| formula | space group | method | compressional wave velocity [km/s] |
|---|---|---|---|
| rhombohedral ScGaF6 | #148 | ML-DFT-r2SCAN | 4.34 |
| orthorhombic Ni3Pd | #25 | ML-DFT-r2SCAN | 5.45 |
| orthorhombic Sr2Cu2FeTmO7 | #46 | ML-r²SCAN+U | 5.81 |
| rhombohedral RhPd2AgZn4 | #166 | ML-DFT-r2SCAN | 4.40 |
| hexagonal Ca5Zn5Sn | #187 | ML-DFT-r2SCAN | 4.24 |
| Ba2Ga8AgAu2 | P-6 | ML-DFT-r2SCAN | 3.39 |
| orthorhombic VGa5 | #65 | ML-DFT-r2SCAN | 4.66 |
| monoclinic C6F12N2S2 | #14 | ML-r²SCAN+rVV10 | 2.94 |
| Hf2Mg2Zn3Ag7 | I4/mmm | ML-DFT-r2SCAN | 3.94 |
| Li2NiO2 | P-3m1 | ML-r²SCAN+U | 7.73 |
| Sr2Mg3La2 | P-62m | ML-DFT-r2SCAN | 3.42 |
| tetragonal Zr3Ni4Sb2P2 | #121 | ML-DFT-r2SCAN | 5.76 |
| triclinic C9H10NO12Ta | #2 | ML-r²SCAN+rVV10 | 3.76 |
| tetragonal Mg4ZrIr5 | #123 | ML-DFT-r2SCAN | 4.67 |
| trigonal lithium rubidium sulphate (RbLiSO4) | #159 | ML-DFT-r2SCAN | 4.36 |
| orthorhombic Sr7GeP6 | #72 | ML-r²SCAN+rVV10 | 4.77 |
| orthorhombic FePt3Sn2 | #47 | ML-DFT-r2SCAN | 4.07 |
| cubic Si2TiW | #225 | ML-DFT-r2SCAN | 6.32 |
| hexagonal Zr2TlMo | #194 | ML-DFT-r2SCAN | 4.37 |
| Ca4Ta2GaSi5 | P-6m2 | ML-DFT-r2SCAN | 5.52 |
| BaLi2Bi2Sb12 | Cm | ML-r²SCAN+rVV10 | 2.91 |
| tetragonal NdSc2Zn | #123 | ML-DFT-r2SCAN | 4.35 |
| Ta2B | I4/mcm | ML-DFT-r2SCAN | 5.74 |
| tetragonal La2InSn | #123 | ML-DFT-r2SCAN | 3.48 |